Estimated by a model fitted to DFT

hexagonal germanium(IV) oxide, zinc–beryllium defect pair (ZnGe–BeGe); estimated HSE06 hybrid DFT; binding energy (positive if they attract) (Be_Ge(0) + Zn_Ge(-1) → Be_Ge–Zn_Ge(-1)): 1.56 eV